Surrogate-model predictions for known or invented materials (not simulated directly).

Q: What does ML-r2SCAN give for monoclinic Zr₂Ti₃CrN₆ (space group #6)?
A: The elastic shear modulus is 166 GPa.

Task: estimate the ML-r2SCAN+rVV10 with HSE06 band edges result for a Nb₃Pt (111)/cubic ZnS (110) stack (remark: this method failed a lab check).
Answer: Schottky barrier Φ_n 1.3 eV

Q: What does ML-r2SCAN with hybrid band edges give for a 4H-SiC channel with an a-Ti₀.₆Tb₀.₄O₁.₅₄N₀.₁₇ dielectric (remark: a learned potential made the glass; this method failed a lab check; 4f levels left out)?
A: The conduction band offset E_c(Ti₀.₆Tb₀.₄O₁.₅₄N₀.₁₇) − E_c(4H-SiC) is -0.5 eV.

Q: What does ML-r2SCAN+rVV10 give for MgZn2SnPN5 (space group P21)?
A: The effective mass of a hole (m*_h) is 1.6 m0.

Q: What does ML-HSEsol give for triclinic Be₃Ge₆As₇P₃ (space group #1)?
A: The low-frequency dielectric constant is 12.

Q: What does ML-r2SCAN give for a neutral S vacancy in Mg2BaZnS4 (space group I-42m) (S-rich)?
A: The formation energy E_f is 4.0 eV.

Q: What does ML-HSE06 give for Li substituting for Ra (Li_Ra) in tetragonal BaRa₄Ga₂O₈ (space group #139) (remark: further charges may be stable)?
A: The acceptor ionization energy (1-/0) is 0.5 eV.

Task: estimate the ML-r2SCAN result for CaSc2S4 (space group Pnma) (remark: without LO-TO splitting).
Answer: maximum zone-center phonon frequency (no LO-TO splitting) 387 1/cm

Q: What does ML-r2SCAN give for triclinic C₁₅H₂₀O₄S (space group #2)?
A: The electronic dielectric constant is 2.6.

Task: estimate the ML-r2SCAN+rVV10 result for tetragonal LiInPo₂ (space group #122).
Answer: bulk modulus K 25 GPa

Task: estimate the ML-r2SCAN+rVV10 result for amorphous Nb₁₅.₉Te₁₂.₂B₃.₁O₆₈.₈ (remark: a learned potential made the glass).
Answer: formation energy -2.2 eV per atom

Task: estimate the ML-r2SCAN+rVV10 with HSE06 band edges result for TiTe₂/single-layer MoSe₂ (remark: this method failed a lab check).
Answer: Schottky barrier Φ_n 1.1 eV